Pr3CsBr3 (Pnma)
functional: ML-HSE06 hybrid DFT
remark: 4f levels left out
estimated energy gap: 0.00 eV

Co3ZrO5 (Pca21)
functional: ML-HSE06 hybrid DFT
estimated energy gap: 3.26 eV

In5As3Se3 (P-1)
functional: ML-HSE06 hybrid DFT
estimated energy gap: 0.90 eV

Ca2Ni4N3As (P-4m2)
functional: ML-HSE06 hybrid DFT
estimated energy gap: 0.00 eV

CsMgAsP2Se2S4 (P-1)
functional: ML-HSE06 hybrid DFT
estimated energy gap: 2.89 eV

ZnSnSiO5 (Cmme)
functional: ML-HSE06 hybrid DFT
estimated energy gap: 4.10 eV

Cu2InGa8 (P2/m)
functional: ML-HSE06 hybrid DFT
estimated energy gap: 0.00 eV

C14H8Cu2 (P-3m1)
functional: ML-HSE06 hybrid DFT
estimated energy gap: 2.92 eV

SrSn2SbSe3S4 (P1)
functional: ML-HSE06 hybrid DFT
estimated energy gap: 0.98 eV

Ni2Pd3O8 (I-43m)
functional: ML-HSE06 hybrid DFT
estimated energy gap: 2.42 eV

HgHf6N4 (Cmcm)
functional: ML-HSE06 hybrid DFT
estimated energy gap: 0.00 eV

LiScIn4S8 (R3m)
functional: ML-HSE06 hybrid DFT
estimated energy gap: 1.80 eV

CsTl3Br4 (Cmmm)
functional: ML-HSE06 hybrid DFT
estimated energy gap: 3.15 eV

GdSc2O4 (Fd-3m)
functional: ML-HSE06 hybrid DFT
estimated energy gap: 0.00 eV

Ca2YMgTe4 (P2/m)
functional: ML-HSE06 hybrid DFT
estimated energy gap: 0.00 eV

ordered Ba0.2Ca0.8O (C2/m)
functional: ML-HSE06 hybrid DFT
estimated energy gap: 4.42 eV

LaRu2SiGe (I4mm)
functional: ML-HSE06 hybrid DFT
estimated energy gap: 0.00 eV

Ca9Te8Se3S5 (Pnnm)
functional: ML-HSE06 hybrid DFT
estimated energy gap: 0.93 eV

ZnSiAsP (Cc)
functional: ML-HSE06 hybrid DFT
estimated energy gap: 1.82 eV

Cs6AgI5 (P-3m1)
functional: ML-HSE06 with spin-orbit coupling
estimated energy gap: 3.15 eV

Ca4MgO5 (I4/m)
functional: ML-HSE06 hybrid DFT
estimated energy gap: 5.61 eV

Zn8Al15CrO32 (R-3m)
functional: ML-HSE06 hybrid DFT
estimated energy gap: 5.21 eV

Lu2Sc4Fe5Ir (Ibam)
functional: ML-HSE06 hybrid DFT
estimated energy gap: 0.00 eV

TlAsS2 (C2/c)
functional: ML-HSE06 hybrid DFT
estimated energy gap: 1.97 eV